* NaSrS [P4/nmm], neutral vacant sulfur site, μ_S at the S-rich limit: ML-r2SCAN+rVV10 defect formation energy 5.16 eV
* Pt(Mn) alloy at 500 K: ML-DFT (r2SCAN) free energy of segregation to grain boundaries 0.09 eV
* Ga4Hg12Bi3P9Pd3Au [P4mm], (001) face: ML-DFT (PBEsol) surface energy 0.38 J/m2
* HfSiTe4 [Cmc2_1], (010) face: ML-r2SCAN+rVV10 ionization energy 4.76 eV